Calculated results with some random noise added

| Crystal | Space group | Case | Theory | Remark | Result |
|---|---|---|---|---|---|
| monoclinic ZrO2 | P2_1/c | Ti–vacancy complex (TiZr–VO) | approximate HSE06 | - | association energy for Ti_Zr^× + V_O^• ⇌ (Ti_Zr-V_O)^• (energy cost of separating the pair) 1.38 eV |
| diamond cubic Si | Fd-3m | interstitial H next to interstitial H | approximate HSE06 | - | association energy for neutral defects (energy cost of separating the pair) 2.24 eV |
| bixbyite Y2O3 | - | Hf–Si complex (HfY–SiY) | approximate HSE06 | - | association energy for Hf_Y^• + Si_Y^• ⇌ (Hf_Y-Si_Y)^•• (energy cost of separating the pair) -0.18 eV |
| wurtzite AlN | P63mc | Y on Al's site next to a vacancy of N | approximate HSE06 | - | association energy for neutral defects (energy cost of separating the pair) 1.69 eV |
| bixbyite In2O3 | Ia-3 | Mg–Ti complex (MgIn–TiIn) | approximate HSE06 | the host may rearrange around Mg_In–Ti_In(+2); the host may rearrange around Mg_In(+1) | association energy for Fermi level at the host's own trapped hole's level (energy cost of separating the pair) -0.06 eV |
| 4H-SiC | P6_3mc | F–P complex (FC–PSi) | approximate HSE06 | - | association energy for Fermi level at the valence band maximum (energy cost of separating the pair) -1.2 eV |
| monoclinic HfO2 | - | S–Si complex (SO–SiHf) | approximate HSE06 | the host may rearrange around S_O–Si_Hf(+8); S_O–Si_Hf(+8) may not be converged; S_O–Si_Hf(+4) has rearranged away from the named sites; a level of S_O–Si_Hf may be missing | transition level (4+/8+) below E_c 4.59 eV |
| alpha-quartz SiO2 | - | C–S complex (CO–SO) | approximate HSE06 | - | association energy for C_O^• + S_O^× ⇌ (C_O-S_O)^• (energy cost of separating the pair) 2.75 eV |
| hafnium zirconium oxide (HfZrO4) | Pc | F–F complex (FO–FO), an ordered alloy | approximate HSE06 | - | association energy for F_O′ + F_O′ ⇌ (F_O-F_O)′′ (energy cost of separating the pair) 0.47 eV |
| wurtzite GaN | - | As–F complex (AsN–FN) | approximate HSE06 | - | transition level (0/2+) above E_v 1.96 eV |
| scandium oxide (Sc2O3) | Ia-3 | diffusion of interstitial F, bixbyite, singly negative | approximate r2SCAN | - | 3D migration energy barrier E_m 1.89 eV |
| tin oxide (SnO) | P4/nmm | diffusion of interstitial Cr, tetragonal, singly positive, unpaired electrons: 3 | approximate r2SCAN | If the spin changes on the way, to 5 unpaired electrons, the barrier in r2SCAN could be as low as 1.24 eV; If the spin changes on the way, to 5 unpaired electrons, the barrier in HSE06 could be as low as 1.06 eV | migration barrier in the (0 0 1) plane 2.19 eV |
| Si2N2O | Cmc21 | Mn migration by the interstitial mechanism, orthorhombic, charge 0, unpaired electrons: 3 | approximate HSE06 | In HSE06 the form with 5 unpaired electrons is 0.12 eV lower, and its own barrier is 0.47 eV | migration energy barrier along the [0 0 1] direction 0.79 eV |
| corundum (Al2O3) | - | Ti–Zn complex (TiAl–ZnAl) | approximate HSE06 | - | association energy for Fermi level at the conduction band minimum (energy cost of separating the pair) -0.24 eV |
| beta-Ga2O3 | C2/m | Zn on Ga's site next to Zn on Ga's site | approximate HSE06 | - | association energy for Zn_Ga′ + Zn_Ga′ ⇌ (Zn_Ga-Zn_Ga)′′ (energy cost of separating the pair) -0.19 eV |
| InGaZnO4 | P2/m | Hf on In's site next to Sn on Ga's site, an ordered alloy | approximate HSE06 | Hf_In–Sn_Ga(+2) can rearrange into a lower defect | association energy for Hf_In^• + Sn_Ga^• ⇌ (Hf_In-Sn_Ga)^•• (energy cost of separating the pair) -0.3 eV |
| zircon (ZrSiO4) | - | P–H complex (P_Si–H_i) | approximate HSE06 | - | transition level (0/2+) above E_v 3.67 eV |
| molybdenite (MoS2) | P6_3/mmc | Re–Se complex (ReMo–SeS) | approximate HSE06 | - | donor level (0/+) above E_v 1.01 eV |
| titanium oxide (TiO2) | P4_2/mnm | diffusion of interstitial Pt, rutile, doubly positive | approximate r2SCAN | - | migration energy barrier along the [0 0 1] direction 0.76 eV |